Within ML-r2SCAN, MgBeSi2 (magnesium beryllium silicide) in #137 is found to have a bulk modulus of 78 GPa. Ag0.04Te0.34Se0.62 glass was studied in ML-r2SCAN+rVV10 (remark: a learned potential made the glass), where its density equals 5.12 g/cm³.